crystal & symmetry & case & method & result \\
\hline
barium strontium calcium sulfide Ba3Sr2CaS6 & C2/m, #12 & V_S^{0}, S-rich limit & ML-r²SCAN & formation enthalpy 5.20 eV \\
aluminum tantalum nitride Al3TaN4 & P6_3mc, #186 & (10-13)-oriented surface & ML-r²SCAN & ionisation energy 4.04 eV \\
CoNi5As & I4/mmm & - & ML-r²SCAN & shear elastic modulus 78 GPa \\
F22Mo3O14V10 & P1, #1 & - & ML-r2SCAN+U & formation enthalpy -2.77 eV per atom \\